All results below come from a machine-learned surrogate that estimates what the named method would give; none is a calculation or measurement. Some random noise has been added.

The ML-predicted HSE06 result for the capture energy (drop in energy on adding one neutral interstitial to the neutral cluster) of an interstitial H atom bound to a cluster of two Sb substituted next to a vacancy in silicon is about 2.8 eV.
ML-predicted HSE06 neutral complex binding energy for one C atom in place of a host Si atom and La on the Si sublattice side by side in SiGe, ordered as zinc blende (the real alloy is random): about 0.9 eV.
For reference, the ML-predicted HSE06 interstitial-to-cluster binding energy for an extra Zr atom between lattice sites trapped by a single As2V defect in Si (remark: all defects neutral) is 2.3 eV.
In ML-predicted r2SCAN+rVV10, the work of separation after relaxation associated with IrO2(110) (rutile structure) covered first with Cl impurities at 1.0e15 cm⁻² and then with Al3Sc(111) (remark: this method has passed no lab check, and failed one on pairs that react) is 2.69 J/m2.
The ML-predicted HSE06 prediction for the pair binding energy (energy of the isolated neutral defects minus that of the neutral pair) of a vacancy left by a missing O atom in hafnon, HfSiO4 after capturing an extra Nb atom between lattice sites is 3.52 eV.
In this work, the minimum segregation energy (interface minus semiconductor interior, at the most favourable site) for Sb on a host lattice site at the buried interface of MoSi2-covered Ge(111) (remark: an idealized interface) at the ML-predicted r2SCAN level is -1.0 eV.
For an interface holding Mn at 0.83 monolayer coverage between RuAl(110) and rhenium diboride-type ReB2(11-20) (remark: this method has passed no lab check, and failed one on pairs that react), ML-predicted r2SCAN+rVV10 gives the relaxed adhesion energy (work per area to split the interface, minimized over which surface keeps the impurity) as 4.6 J/m2.
Using ML-predicted r2SCAN+rVV10, we find that the work of separation after relaxation for Ag(111) in contact with Ta-ended aluminium diboride-type TaB2(0001) across an interface containing 1/3 ML of N (remark: this method has passed no lab check, and failed one on pairs that react) is about 2.7 J/m².
System: the nearest-neighbour configuration of a single Pd interstitial and the Al interstitial in silicon; functional: ML-predicted HSE06; pair stabilization energy (energy saved by combining two neutral defects into a neutral complex): 1.0 eV.
In this work, the defect binding energy (pair and separate parts all uncharged, positive means bound) for a defect pair in LaAlO3 (R-3c) with Sn occupying one Al site next to the Al monovacancy at the ML-predicted HSE06 level is 4.30 eV.
Based on ML-predicted r2SCAN+rVV10, the interfacial work of separation for W(110) in contact with Ta-ended tungsten carbide-type TaN(10-12) across an interface containing 11.7 atoms of B per square nanometre (remark: this method has passed no lab check, and failed one on pairs that react) is estimated at 5.1 J/m².
The ML-predicted r2SCAN+rVV10 data give the work of separation after relaxation for a film of Ni(111) on bixbyite-type Y2O3(110) with Cl at an areal density of 8.8 nm^-2 at the interface (remark: this method failed a lab check: a work of adhesion's change between two substrates) as 0.7 J/m².
Next is In2O3 with the Ba_In substitutional defect sitting right next to a single N atom replacing O, where ML-predicted HSE06 puts the pair binding energy (neutral charge states, negative if unbound) at 0.01 eV.
